# Output of a DFT surrogate for real and hypothetical materials (not first-principles results)

| compound | space group | case | method | remark | result |
|---|---|---|---|---|---|
| amorphous Si28As18Se54 | - | - | ML-r2SCAN+D3 | a learned potential made the glass | formation energy -0.27 eV/atom |
| WMn3C | Pm-3m | - | ML-r2SCAN meta-GGA | - | E<sub>f</sub> 0.23 eV/atom |
| P4/mmm MnAl(201) on Fm-3m MnO(100) | - | - | ML-r2SCAN+rVV10 with HSE06 band edges | this method failed a lab check | Schottky barrier to the conduction band 1.01 eV |
| LaGa4Ge2 | P-3 | (0001) surface | ML-r2SCAN meta-GGA | - | vacuum work function 4.26 eV |
| Sb solute in Ti at 850 K | - | - | ML-r2SCAN meta-GGA | - | free energy of grain boundary segregation -0.30 eV |
| hexagonal NbN (10-10) on a tetragonal Bi<sub>2</sub>OS<sub>2</sub> (001) substrate | - | - | ML-r2SCAN+rVV10 | this method failed a lab check | interfacial work of separation 0.58 J/m² |
| Zn(0001) on Mg-ended KMgF3(001) (cubic perovskite structure) | - | - | ML-r2SCAN+rVV10 with HSE06 band edges | - | Schottky barrier to the conduction band 4.55 eV |
| Si12Ir8S9O3 | Pmma | - | ML-r2SCAN meta-GGA | - | static relative permittivity 13.0 |
| Sc<sub>8</sub>Ga<sub>2</sub>Si<sub>14</sub>NiPt<sub>8</sub>Rh<sub>7</sub> | I-4m2, no. 119 | - | ML-r2SCAN meta-GGA | - | ω<sub>p</sub> 2.83 eV |
| AlP (001) covered by Sc<sub>3</sub>Si<sub>5</sub> | - | - | ML-r2SCAN with HSE06 band edges | this method failed a lab check | Schottky barrier to the conduction band 0.32 eV |
| PbTcO<sub>3</sub> | P6<sub>3</sub>/mmc, no. 194 | - | ML-HSE06 hybrid DFT | - | high-frequency relative permittivity 7.72 |
| KBaTaS<sub>4</sub> | P2<sub>1</sub>/m, no. 11 | - | ML-r2SCAN+rVV10 | - | hole effective mass 1.39 m₀ |